Machine-learning estimates, not calculations

Formula  Theory  Remark  Work per unit area to separate the interface into two free surfaces [J/m2]
cubic LiZn (100)/cubic CoSi (110) interface  estimated r2SCAN+rVV10  -  2.33
cubic V$_{3}$Ge (100)/trigonal Ni$_{2}$In$_{3}$ (01$\bar{1}$1) interface  estimated r2SCAN+rVV10  -  2.76
I41/amd Sn(100) on Pnma Na2S5(110)  estimated r2SCAN+rVV10  this method failed a lab check: work of separation  0.4
cubic Mg$_{2}$Sn (110)/tetragonal Cu$_{2}$ZnSiTe$_{4}$ (110) interface  estimated r2SCAN+rVV10  -  0.81